trigonal CaZrTeO₆ (space group P312), oxygen self-interstitial, in the growth that favours it most; ML-r2SCAN with HSE06 band edges (remark: further charges may be stable); formation energy with Fermi level at valence band top (charge 0): 2.69 eV